Machine-learning estimates, not calculations

Calculations on Nb on Hf's site next to interstitial F in monoclinic HfO2 (P21/c) with estimated HSE (remark: shallow levels aren't counted) yield a transition level above valence band (+1/0) of 0.9 eV.
Calculations on Mn migration by the vacancy mechanism in SiC (P63mc) (4H, on Si's site, paired with a vacancy of Si, charge -2) with estimated r²SCAN yield a migration barrier of 3.38 eV.